Task: estimate the ML-r2SCAN result for monoclinic Ca$_{3}$CuAu$_{3}$ (#12).
Answer: estimated band gap 0.00 eV

Task: estimate the ML-r2SCAN+rVV10 result for rhombohedral Pb$_{3}$Bi$_{4}$V$_{6}$ (#166).
Answer: estimated band gap 0.00 eV